Values estimated by a neural network (not calculations):

Formula, Symmetry, Functional, Result
LiBSe₂, "Pna2₁, #33", ML-DFT-r2SCAN, gap slope with pressure -36 meV/GPa
B18H20Ba2N10O12, P-1, ML-r2SCAN+rVV10 shifted to the HSE06 gap, refractive index at long wavelengths 1.64
tetragonal InGaP₂(100) [zincblende (110)]/trigonal SrZn₂P₂(0001), -, ML-r2SCAN+rVV10, interface dipole 0.37 eV
Y₄In₂Pd₆AuC₃, "Fm3̄m, #225", ML-DFT-r2SCAN, states at the Fermi level 0.444 per eV per atom
Lu₅Cu₂AgBiPd₁₁, "P4/mmm, #123", ML-DFT-r2SCAN, states at Fermi level 0.299 per eV per atom
silver gallium telluride (AgGaTe₂), "I4̄2d, #122", ML-DFT-r2SCAN, minimum lattice thermal conductivity 0.394 W/(m K)
RbMn₄Sn₁₂, "Im3̄, #204", ML-DFT-r2SCAN, volume 25.3 Å³/atom
Pd₄CuSi, "Cmmm, #65", ML-DFT-r2SCAN, mean interband ε2 from 800 to 2500 nm 31.5